Estimated by a model fitted to DFT

crystal & theory & remark & work of separation [J/m²] \\
\hline
WSi$_{2}$(101) [I4/mmm] on top of GeSb$_{2}$Te$_{4}$(0001) [R$\bar{3}$m] & surrogate r2SCAN+rVV10 & this method failed a lab check: work of separation & 0.8 \\
Sr(0001) [P6$_{3}$/mmc] on top of Ag$_{2}$BaS$_{2}$(0001) [P$\bar{3}$m1] & surrogate r2SCAN+rVV10 & this method failed a lab check: work of separation & 1.3 \\
ZnS(0001)B [P6$_{3}$mc] on top of Ge$_{2}$Sb$_{2}$Te$_{5}$(0001) [P$\bar{3}$m1] & surrogate r2SCAN+rVV10 & - & 0.3 \\
TaIr$_{3}$(110) [Pm$\bar{3}$m] on top of ScSi(010) [Cmcm] & surrogate r2SCAN+rVV10 & - & 5.2 \\